Approximate values from a learned model for known or invented materials (not first-principles results).

| Formula | Symmetry | Functional | Remark | Result |
|---|---|---|---|---|
| Ba0.5Pb0.5TiO3/KTaO3 on K0.5Na0.5NbO3(001) | - | an ML model of a dielectric-dependent hybrid + SOC | this method failed a lab check | hole barrier from the first layer into the second 1.1 eV |
| Sr<sub>4</sub>MoN<sub>9</sub> | #229 | ML-r²SCAN | - | bulk modulus 85 GPa |
| NiRh<sub>2</sub>Pt | #123 | ML-r²SCAN | - | energy of formation 0.0 eV per atom |
| amorphous Nb<sub>0.8</sub>Sn<sub>0.2</sub>O<sub>1.6</sub>N<sub>0.4</sub>/GaN insulator-semiconductor interface | - | ML-r²SCAN with hybrid band edges | a learned potential made the glass; this method failed a lab check | electron barrier 0.2 eV |
| Mg3AlN | Cmcm | ML-r²SCAN | - | mean linear thermal expansion at 300 K 15 ppm/K |
| WO<sub>3</sub>(N<sub>2</sub>O<sub>4</sub>) | #44 | ML-r²SCAN+U | without LO-TO splitting | top optical phonon 1617 cm⁻¹ |
| Ag(111) on YAlO3(100) (orthorhombic perovskite structure) | - | ML-r²SCAN+rVV10 with HSE06 band edges | - | electron barrier 3.4 eV |
| ScCo contact on Ga<sub>2</sub>AsP(001) | - | ML-r²SCAN | - | interface energy -0.2 J/m² |